Q: What does ML-r²SCAN give for the (0001) face of trigonal CoCr3Al2C2 (cobalt chromium aluminum carbide) [P3m1, no. 156]?
A: The adsorption energy of OH by r2SCAN is -1.67 eV.

Q: What does ML-RPBE give for the (111) surface of LuCo2Sn [Fm-3m]?
A: The adsorption energy of N by RPBE is -1.17 eV.

Task: estimate the ML model of the study of adsorption in HSE06+D4 (starting from r²SCAN's structures) result for the (0001) face of rhombohedral Mg2Ru3Ge (magnesium ruthenium germanide) [R-3m, no. 166].
Answer: adsorption energy of H by HSE06+D4 -0.79 eV

Task: estimate the ML-RPBE result for the (100) face of cubic LaSb (lanthanum antimonide) [Fm-3m, no. 225].
Answer: adsorption energy of CH3 by RPBE 1.38 eV

Q: What does ML-RPBE give for the (20-1) face of monoclinic Ir2CuZn intermetallic [C2/m, no. 12]?
A: The adsorption energy of CO by RPBE is -1.83 eV.

Task: estimate the ML-RPBE result for the (0001) face of rhombohedral Fe3Bi6Rh9Au intermetallic [R-3m, no. 166].
Answer: adsorption energy of O by RPBE 1.59 eV

Q: What does ML-RPBE give for the (02-21) face of rhombohedral Ga12Al6Ge (gallium aluminum germanide) [R-3, no. 148]?
A: The adsorption energy of OH by RPBE is -0.67 eV.

Q: What does an ML model of the study of adsorption in HSE06 (starting from r²SCAN's structures) give for the (02-21) face of rhombohedral Ba4Na2Te (barium sodium telluride) [R3m, no. 160]?
A: The adsorption energy of CO by HSE06 is -1.16 eV.